Formula & Symmetry & Theory & Formation energy [eV/atom] \\
\hline
Gd5Ba3O & P63/mcm & ML-DFT (r2SCAN) & -0.57 \\